Machine-learning estimates, not calculations

ML-predicted r²SCAN run on polar orthorhombic hafnium oxide, interstitial vanadium diffusion, q=+3 finished: migration barrier = 2.5 eV
ML-HSE06 run on C-type Y2O3, Li_i interstitial beside germanium on the yttrium site finished: binding energy (positive if they attract) (Ge_Y(-1) + Li_i(+1) → Ge_Y–Li_i(0)) = 0.76 eV
ML-r2SCAN run on SiC, In atom at an interstitial site [+3], 3C finished: energy barrier for diffusion (excluding formation) = 3.19 eV
ML-predicted HSE06 run on theta-Al2O3 (space group C2/m), N interstitial and the Na interstitial side by side (remark: shallow levels aren't counted) finished: +2/+1 transition level relative to the CBM (downward) = 4.91 eV
surrogate HSE06 run on silicon, interstitial H atom with the Ni interstitial as its nearest neighbour finished: binding energy of the +1 complex = 0.26 eV
ML-estimated HSE06 run on wurtzite GaN (space group P63mc), interstitial gallium beside a missing nitrogen atom (remark: shallow levels aren't counted) finished: position of the +3/+2 level above the VBM = 1.19 eV
ML-HSE06 run on fluorite CaF2, +4 state of mobile interstitial Zr finished: energy barrier for diffusion (excluding formation) = 2.88 eV
ML-predicted HSE06 run on anatase TiO2, Li interstitial beside Y substituting for Ti finished: complex binding energy for total charge +2 = -0.01 eV
ML-HSE06 run on quartz-type GeO2, S atom at an interstitial site [-2] finished: migration energy = 0.43 eV
surrogate r2SCAN run on ZrO2 (space group P42/nmc), Te migration by the vacancy mechanism, tetragonal, on O's site, paired with a vacancy of O, charge -2 finished: migration barrier = 3.31 eV
ML-predicted HSE06 run on rock-salt MgO, substitutional C on the O site as a nearest neighbour of B substituting for Mg (remark: shallow levels aren't counted) finished: +7/+5 thermodynamic level (from VBM) = 0.21 eV
estimated r2SCAN run on Ge, interstitially diffusing Mg in the 0 charge state, diamond-cubic finished: kinetic barrier to long-range diffusion = 1.09 eV
ML-HSE06 run on cubic GaAs, N interstitial adjacent to the F_As substitutional defect (remark: shallow levels aren't counted) finished: 0/-1 charge-state transition energy above the VBM = 1.09 eV
ML-predicted HSE06 run on α-quartz SiO2, Al on Si's site next to interstitial Li (remark: shallow levels aren't counted) finished: thermodynamic charge transition level (+1/0) from the valence band = 0.31 eV
ML-estimated HSE06 run on zinc-blende GaP, Fe in place of one Ga atom next to a P atom at an interstitial site finished: energy gain upon Fe_Ga(0) + P_i(+1) → Fe_Ga–P_i(+1) = 0.95 eV
ML-HSE06 run on wurtzite AlN, nearest-neighbour pair of the V_Al defect and the Mn_i defect (remark: shallow levels aren't counted) finished: ε(+1/0) above the valence band maximum = 1.91 eV
surrogate r2SCAN run on ZnSe (space group F-43m), P in interstitial configuration, q = +3, zinc-blende finished: activation energy for migration = 1.22 eV
ML-estimated HSE06 run on sinoite (Si2N2O), Be substituting for Si next to Lu on the Si site finished: energy gain upon Be_Si(0) + Lu_Si(0) → Be_Si–Lu_Si(0) = 1.84 eV
ML-HSE06 run on HfSiO4 (space group I41/amd), S at an O site beside a Fe_Hf substitution finished: energy lowering upon pairing, Fe_Hf(0) + S_O(0) → Fe_Hf–S_O(0) = 1.69 eV
ML-estimated HSE06 run on InGaZnO4 (space group P2/m), Re occupying one Zn site next to In on the O sublattice, an ordered alloy finished: binding energy with pair and constituents neutral = 2.56 eV
estimated HSE06 run on β-Si3N4, Sn_Si-Ti_Si complex finished: defect-pair binding energy for Sn_Si(0) + Ti_Si(-1) → Sn_Si–Ti_Si(-1) = 0.01 eV